# ML estimates for materials that may not exist (not first-principles results)

ML-r2SCAN run on BaSrY2B2O8 (Pm), 300 K finished: lattice contribution to thermal conductivity in the isotopically pure limit = 1.78 W/m-K
ML-r2SCAN run on TbVPt2Sb2 (I-42d), temperature: 300 finished: r2SCAN-BTE orientationally averaged lattice thermal conductivity at 300 K in the isotopically pure limit = 4.2 W/m-K
ML-r2SCAN run on LaYSc2SO10 (P-31c), 300 K finished: lattice contribution to thermal conductivity in the isotopically pure limit = 3.6 W/m-K
ML-r2SCAN+rVV10 run on Mg3TeSe2 (P31), temperature: 300 finished: r2SCAN-BTE orientationally averaged lattice thermal conductivity at 300 K in the isotopically pure limit = 8.1 W/m-K
ML-r2SCAN+rVV10 run on ZnGa2SiSb4 (P2221) finished: r2SCAN-BTE orientationally averaged lattice thermal conductivity at 300 K in the isotopically pure limit = 21.1 W/m-K
ML-r2SCAN+rVV10 run on Mg2CdZn2S5 (I-4m2), at 300 K finished: lattice contribution to thermal conductivity in the isotopically pure limit = 9.7 W/m-K
ML-r2SCAN run on cerium(IV) oxide (Fm-3m), temperature: 300 finished: r2SCAN-BTE orientationally averaged lattice thermal conductivity at 300 K in the isotopically pure limit = 14.6 W/m-K
ML-r2SCAN+U run on CuCd2(PO4)2 (P-1), 300 K finished: lattice contribution to thermal conductivity in the isotopically pure limit = 4.2 W/m-K
ML-r2SCAN run on PrSbO4 (I41/a), 300 K finished: lattice contribution to thermal conductivity in the isotopically pure limit = 5.6 W/m-K
ML-r2SCAN run on CuCoTeS (Cc), 300 K finished: lattice contribution to thermal conductivity in the isotopically pure limit = 7.2 W/m-K
ML-r2SCAN run on C14H8N2 (C2/c), 300 K finished: lattice contribution to thermal conductivity in the isotopically pure limit = 2.60 W/m-K
ML-r2SCAN+U run on Ca2Mn2Cl5 (Cc), 300 K finished: lattice contribution to thermal conductivity in the isotopically pure limit = 0.91 W/m-K
ML-r2SCAN run on ErLu17Al7TcGeO41 (P1), 300 K finished: lattice contribution to thermal conductivity in the isotopically pure limit = 4.5 W/m-K
ML-r2SCAN+rVV10 run on Cs2Cu3GaS4 (P-1) finished: r2SCAN-BTE orientationally averaged lattice thermal conductivity at 300 K in the isotopically pure limit = 0.70 W/m-K
ML-r2SCAN run on Cs3CdIn3Te7 (P-1), temperature: 300 finished: r2SCAN-BTE orientationally averaged lattice thermal conductivity at 300 K in the isotopically pure limit = 0.264 W/m-K
ML-r2SCAN run on Sr2Li3O4Cl2 (I4/mmm), 300 K finished: lattice contribution to thermal conductivity in the isotopically pure limit = 2.53 W/m-K
ML-r2SCAN run on UPb7Se3O10 (R3m), 300 K finished: lattice contribution to thermal conductivity in the isotopically pure limit = 0.91 W/m-K
ML-r2SCAN run on SrNiC2 (Amm2), 300 K finished: lattice contribution to thermal conductivity in the isotopically pure limit = 15.8 W/m-K
ML-r2SCAN+rVV10 run on Ca3SeS2 (P-3m1), 300 K finished: lattice contribution to thermal conductivity in the isotopically pure limit = 11.1 W/m-K
ML-r2SCAN run on PbCoOS (P63mc), at 300 K finished: lattice contribution to thermal conductivity in the isotopically pure limit = 3.20 W/m-K
ML-r2SCAN+rVV10 run on TlHgO (C2/m), 300 K finished: lattice contribution to thermal conductivity in the isotopically pure limit = 2.11 W/m-K
ML-r2SCAN+U run on ZnFe2O4 (Fd-3m), at 300 K finished: lattice contribution to thermal conductivity in the isotopically pure limit = 19.1 W/m-K
ML-r2SCAN+rVV10 run on BaHgSe2 (P3m1), 300 K finished: lattice contribution to thermal conductivity in the isotopically pure limit = 0.80 W/m-K
ML-r2SCAN+rVV10 run on Si2GaP (I-42d) finished: r2SCAN-BTE orientationally averaged lattice thermal conductivity at 300 K in the isotopically pure limit = 72 W/m-K
ML-r2SCAN run on Sn7SiO16 (C2) finished: r2SCAN-BTE orientationally averaged lattice thermal conductivity at 300 K in the isotopically pure limit = 10.6 W/m-K
ML-r2SCAN+rVV10 run on Ba3Sr6Mg6P34 (P-3m1) finished: r2SCAN-BTE orientationally averaged lattice thermal conductivity at 300 K in the isotopically pure limit = 1.40 W/m-K
ML-r2SCAN run on Ga3RhO6 (R-3), at 300 K finished: lattice contribution to thermal conductivity in the isotopically pure limit = 11.2 W/m-K
ML-r2SCAN run on Ag2Ra2UO2S4 (P-1), at 300 K finished: lattice contribution to thermal conductivity in the isotopically pure limit = 0.75 W/m-K
ML-r2SCAN run on KPtO3 (Cm) finished: r2SCAN-BTE orientationally averaged lattice thermal conductivity at 300 K in the isotopically pure limit = 5.9 W/m-K
ML-r2SCAN run on Eu2Sn3TeO12 (Cmmm), temperature: 300 finished: r2SCAN-BTE orientationally averaged lattice thermal conductivity at 300 K in the isotopically pure limit = 11.0 W/m-K
ML-r2SCAN run on SrSi12P4 (P42/m), 300 K finished: lattice contribution to thermal conductivity in the isotopically pure limit = 6.0 W/m-K
ML-r2SCAN run on LuBi3O6 (Pc) finished: r2SCAN-BTE orientationally averaged lattice thermal conductivity at 300 K in the isotopically pure limit = 1.41 W/m-K